Task: estimate the ML-r2SCAN+rVV10 with HSE06 band edges result for Ag(111)/MgAl$_2$O$_4$(001).
Answer: Φ$_{Bn}$ 3.3 eV

Task: estimate the ML-r2SCAN+rVV10 result for amorphous Ni80B20 oxide (remark: a learned potential made the glass).
Answer: mass density ρ$_m$ 4.9 g/cm3

Task: estimate the ML-r2SCAN meta-GGA result for the (211) surface of In2Cr3O12 (Pbcn).
Answer: E$_{surf}$ 0.6 J/m^2

Task: estimate the ML-r2SCAN meta-GGA result for the (100) surface of NaPb2YCaSe5 (Cm).
Answer: IP 4.8 eV

Q: What does ML-r2SCAN+U give for AtKMgNiO$_6$ (P312)?
A: The effective mass (holes) is 12 m_e.

Task: estimate the ML-r2SCAN meta-GGA result for Al$_2$Cu$_4$ZnZr (R$\bar{3}$m).
Answer: plasma energy 5.1 eV

Task: estimate the ML-HSE06 hybrid DFT result for Cs$_2$F$_4$O$_2$U (Pmn2$_1$).
Answer: estimated band gap 4.9 eV

Q: What does ML-r2SCAN meta-GGA give for KNa$_4$O$_5$Sb (C2/m)?
A: The effective mass (holes) is 7 m_e.

Task: estimate the ML-r2SCAN+rVV10 result for O$_{28}$S$_4$TcTe$_7$ (P1).
Answer: effective mass (holes) 18 m_e

Task: estimate the ML-r2SCAN meta-GGA result for an amorphous SiO$_2$–HfO$_2$ dielectric stack incorporating a layer of Ce–Bi–O with cation fractions of 75% Ce and 25% Bi (remark: a learned potential made the glass; this method failed a lab check; the HfO2 is largely crystalline).
Answer: ΔV$_T$ -0.55 V

Q: What does ML-r2SCAN meta-GGA give for GaN(000$\bar{1}$) covered by Er$_5$Si$_3$?
A: The interfacial energy σ is 0.1 J/m^2.

Q: What does ML-r2SCAN meta-GGA give for the VZn–SiO$_2$ interface (remark: a learned potential made the glass)?
A: The ideal work of separation with unrelaxed surfaces is 0.4 J/m^2.

Task: estimate the ML-r2SCAN meta-GGA result for Mn$_5$Rh$_6$Zn (Immm).
Answer: plasma energy 3.4 eV

Task: estimate the ML-r2SCAN+rVV10 with HSE06 band edges result for the cation-ordered rock-salt Li$_3$NbO$_4$(110)/cubic GaAs(110) heterojunction, fit 2.
Answer: band offset VBM(Li$_3$NbO$_4$) − VBM(GaAs) -3.3 eV

Task: estimate the ML-r2SCAN meta-GGA result for O$_6$Pa$_2$Tl (P$\bar{3}$m1).
Answer: compression modulus 138 GPa

Task: estimate the ML model of the study of a defect (r2SCAN+rVV10, against HSE06's band edges, with one trapped carrier's self-interaction removed) result for a boron interstitial defect in ordered Zn$_{0.25}$Cd$_{0.75}$S (P$\bar{4}$3m) (remark: further charges may be stable).
Answer: formation energy of the defect with the Fermi level at mid-gap, under growth conditions that favour it 2.6 eV